Surrogate-model predictions

Q: What does ML-predicted r2SCAN+rVV10 give for LaVO4(010) with a Li(100) overlayer (remark: this method failed a lab check: work of separation)?
A: The separation work is 1.35 J/m2.

Task: estimate the ML-predicted r2SCAN+rVV10 result for InGaP2(001) [zincblende (100)] with a GaP(100) overlayer.
Answer: separation work 2.21 J/m2

Q: What does ML-predicted r2SCAN+rVV10 give for TiSi2(010) [Cmcm] with an YPd3(111) overlayer?
A: The separation work is 3.29 J/m2.

Q: What does ML-predicted r2SCAN+rVV10 give for SrBiO3(011) with a Ti2GaC(0001) overlayer (remark: this method failed a lab check: work of separation)?
A: The separation work is 4.67 J/m2.

Q: What does ML-predicted r2SCAN+rVV10 give for CaCN2(01-12) with a RuO2(101) overlayer (remark: this method failed a lab check: work of separation)?
A: The separation work is 0.96 J/m2.

Q: What does ML-predicted r2SCAN+rVV10 give for ScGe(001) with a Nb3S4(11-20) overlayer?
A: The separation work is 0.92 J/m2.

Q: What does ML-predicted r2SCAN+rVV10 give for Cmc21 MoP2(010) on Cmcm BaCu4S3(010) (remark: this method failed a lab check: work of separation)?
A: The separation work is 0.57 J/m2.

Q: What does ML-predicted r2SCAN+rVV10 give for R32 Ni3Se2(10-11) on Pm-3m NbO(110)?
A: The separation work is 1.44 J/m2.

Q: What does ML-predicted r2SCAN+rVV10 give for I4/mmm PbF4(001) on Fd-3m C(110)?
A: The separation work is 2.08 J/m2.

Task: estimate the ML-predicted r2SCAN+rVV10 result for TmN(100) with a trigonal La2O3(0001) overlayer.
Answer: separation work 1.1 J/m2

Task: estimate the ML-predicted r2SCAN+rVV10 result for DyCl3(001) with a Se(10-10) overlayer.
Answer: separation work 0.12 J/m2

Task: estimate the ML-predicted r2SCAN+rVV10 result for LaOCl(001) with an YGe(001) overlayer (remark: this method failed a lab check: work of separation).
Answer: separation work 0.64 J/m2

Task: estimate the ML-predicted r2SCAN+rVV10 result for Cu2CdGeSe4(001) with an YMg(100) overlayer (remark: this method failed a lab check: work of separation).
Answer: separation work 3.17 J/m2

Q: What does ML-predicted r2SCAN+rVV10 give for Pm-3m NbRh3(111) on Im-3m Na(110)?
A: The separation work is 1.61 J/m2.

Q: What does ML-predicted r2SCAN+rVV10 give for Er2O2Se(0001) with a FeNi3(111) overlayer (remark: this method failed a lab check: work of separation)?
A: The separation work is 1.63 J/m2.

Task: estimate the ML-predicted r2SCAN+rVV10 result for ScNi2(111) with a NiAl(111) overlayer.
Answer: separation work 3.75 J/m2